# Machine-learning estimates for real and hypothetical materials

NaO$_{4}$Ti$_{2}$Zn$_{2}$ (space group No. 12) / ML-DFT (r2SCAN) / modulus of rigidity (G) 49 GPa
Ba$_{3}$P$_{5}$Pd$_{25}$Sr$_{2}$ (space group No. 10) / ML-DFT (r2SCAN) / B$_{0}$ 114 GPa
MgP$_{2}$ (space group No. 96), O-for-P substitution / ML-r2SCAN with HSE06 band edges (remark: further charges may be stable) / (+1/0) defect level above the top of the valence band 1.05 eV
B$_{2}$O$_{6}$ScTl (space group No. 148), neutral vacant O site, μ_O at the O-rich limit / ML-DFT (r2SCAN) / defect formation energy 3.88 eV